formula	symmetry	functional	IP [eV]
Cd3(VO4)2(010) slab	P2_1/c	ML-r²SCAN	7.24